Compound	Functional	Remark	Young modulus [GPa]
a-As0.59Te0.21Se0.2	ML-r2SCAN+rVV10	a learned potential made the glass	19.6